Surrogate-model predictions

Task: estimate the ML-r2SCAN+rVV10 result for ThN (111) with a Ru5Si3 (100) overlayer.
Answer: work of separation 4.46 J/m²

Task: estimate the ML-r2SCAN+rVV10 result for P63/mmc Re(0001) on Pnma PdGe(101).
Answer: work of separation 3.58 J/m²

Q: What does ML-r2SCAN+rVV10 give for PaIr3 (100) with a V2B3 (111) overlayer?
A: The work of separation is 4.31 J/m².

Q: What does ML-r2SCAN+rVV10 give for I4/mmm Pa(110) on P63/mmc Cr2AlC(10-10)?
A: The work of separation is 3.7 J/m².

Q: What does ML-r2SCAN+rVV10 give for P63/mcm Zr5Al3C(10-10) on P63/mmc MoS2(0001) (remark: this method failed a lab check: work of separation)?
A: The work of separation is 1.03 J/m².

Q: What does ML-r2SCAN+rVV10 give for Fd-3m HfW2(111) on P3121 BeF2(10-10) (remark: this method failed a lab check: work of separation)?
A: The work of separation is 1.34 J/m².

Q: What does ML-r2SCAN+rVV10 give for RbCl (110) with a GdVO4 (100) overlayer?
A: The work of separation is 0.7 J/m².

Task: estimate the ML-r2SCAN+rVV10 result for t-ZrO2 (001) with a WC (11-20) overlayer (remark: this method failed a lab check: work of separation).
Answer: work of separation 2.24 J/m²

Q: What does ML-r2SCAN+rVV10 give for P6422 TaSi2(10-10) on Fm-3m YH2(111)?
A: The work of separation is 2.09 J/m².

Q: What does ML-r2SCAN+rVV10 give for DyCl3 (021) with a Sm2O2S (0001) overlayer?
A: The work of separation is 0.73 J/m².

Q: What does ML-r2SCAN+rVV10 give for hexagonal La (0001) with a Mo3B2 (110) overlayer?
A: The work of separation is 3.4 J/m².

Q: What does ML-r2SCAN+rVV10 give for CeO2 (110) with a SiC2N4 (110) overlayer?
A: The work of separation is 0.58 J/m².

Task: estimate the ML-r2SCAN+rVV10 result for tetragonal MoO2 (001) with a Ti3B4 (001) overlayer.
Answer: work of separation 3.61 J/m²

Q: What does ML-r2SCAN+rVV10 give for CaAgAs (0001) with a Fe (110) overlayer (remark: this method failed a lab check: work of separation)?
A: The work of separation is 1.24 J/m².

Task: estimate the ML-r2SCAN+rVV10 result for Cmcm LaRh(001) on P-3m1 Ag2F(10-10).
Answer: work of separation 2.94 J/m²

Q: What does ML-r2SCAN+rVV10 give for HfC (100) with a ZrB12 (100) overlayer?
A: The work of separation is 3.25 J/m².